Calculated results with some random noise added

Within approximate HSE06, silver hopping between interstitial positions in anatase titania (singly positive) is found to have a barrier to long-range migration in three dimensions of 0.74 eV.